Estimates from a network trained on simulations for real and hypothetical materials

- PrAg₂Cl₅ (space group Pnma): ML-r²SCAN+rVV10 highest longitudinal phonon frequency at gamma 256 cm-1
- Mg₄OF₆ (space group P6₃mc): ML-r²SCAN+rVV10 highest longitudinal phonon frequency at gamma 689 cm-1
- Ca2SrS3 (space group P-3m1): ML-r²SCAN+rVV10 highest longitudinal phonon frequency at gamma 339 cm-1
- Y3ReO7 (space group C2221): ML-r2SCAN meta-GGA highest longitudinal phonon frequency at gamma 815 cm-1
- ZnMnCaP₂ (space group P3m1): ML-r²SCAN+rVV10 highest longitudinal phonon frequency at gamma 354 cm-1
- MnZnNi₃O₆ (space group R-3c): ML-r²SCAN+U highest longitudinal phonon frequency at gamma 659 cm-1
- NiCr₃YO₇ (space group P2₁): ML-r²SCAN+U highest longitudinal phonon frequency at gamma 701 cm-1
- Fe₇TiLi₇Cs₁₄Cl₄₅ (space group P-1): ML-r²SCAN+U+rVV10 highest longitudinal phonon frequency at gamma 384 cm-1
- Co₂Ga₃Tl₃₅As₄₀ (space group P2₁/c): ML-r²SCAN+rVV10 highest longitudinal phonon frequency at gamma 242 cm-1
- SnCoMg₂P₈O₂₄ (space group P-1): ML-r²SCAN+U highest longitudinal phonon frequency at gamma 1364 cm-1
- Ba3Al(BO3)3 (space group P-1): ML-r2SCAN meta-GGA highest longitudinal phonon frequency at gamma 1378 cm-1
- NH₄La(C₂O₄)₂ (space group Cc): ML-r2SCAN meta-GGA highest longitudinal phonon frequency at gamma 3641 cm-1
- CdPbF₆ (space group R-3): ML-r²SCAN+U highest longitudinal phonon frequency at gamma 570 cm-1
- NiCrO₄ (space group C2/m): ML-r²SCAN+U highest longitudinal phonon frequency at gamma 1029 cm-1
- WHf₃Ca₃N₈ (space group R-3m): ML-r2SCAN meta-GGA highest longitudinal phonon frequency at gamma 692 cm-1
- Fe₂Sr₃O₅ (space group Pbcn): ML-r²SCAN+U highest longitudinal phonon frequency at gamma 626 cm-1
- RbGaC₂O₆ (space group Pmmm): ML-r2SCAN meta-GGA highest longitudinal phonon frequency at gamma 1678 cm-1
- Be4Al5CoP2N12 (space group C2/c): ML-r2SCAN meta-GGA highest longitudinal phonon frequency at gamma 1091 cm-1
- GaYO₄ (space group P6₃cm): ML-r2SCAN meta-GGA highest longitudinal phonon frequency at gamma 910 cm-1
- Zr₃La₄O₁₂ (space group P1): ML-r2SCAN meta-GGA highest longitudinal phonon frequency at gamma 703 cm-1
- AgSrP (space group Pnma): ML-r2SCAN meta-GGA highest longitudinal phonon frequency at gamma 273 cm-1
- Pd3Ta2S8 (space group P-3m1): ML-r²SCAN+rVV10 highest longitudinal phonon frequency at gamma 453 cm-1
- InSc₃S₆ (space group R3): ML-r2SCAN meta-GGA highest longitudinal phonon frequency at gamma 389 cm-1
- Al2SiO5 (space group P-1): ML-r2SCAN meta-GGA highest longitudinal phonon frequency at gamma 1096 cm-1
- ZnSrGe₂F₁₂ (space group P1): ML-r2SCAN meta-GGA highest longitudinal phonon frequency at gamma 709 cm-1
- K3AsS3 (space group P213): ML-r²SCAN+rVV10 highest longitudinal phonon frequency at gamma 370 cm-1
- Sr3ZnTiO6 (space group R-3c): ML-r²SCAN+U highest longitudinal phonon frequency at gamma 676 cm-1
- FeAgFr₂Cl₆ (space group P1): ML-r²SCAN+U+rVV10 highest longitudinal phonon frequency at gamma 330 cm-1
- Zn₂Sm₂GeO₇ (space group P-42₁m): ML-r2SCAN meta-GGA highest longitudinal phonon frequency at gamma 806 cm-1
- Bi2Se2S (space group R-3m): ML-r²SCAN+rVV10 highest longitudinal phonon frequency at gamma 236 cm-1
- AlCa2ScO6 (space group R3): ML-r2SCAN meta-GGA highest longitudinal phonon frequency at gamma 770 cm-1
- NbPO5 (space group P42/m): ML-r2SCAN meta-GGA highest longitudinal phonon frequency at gamma 1211 cm-1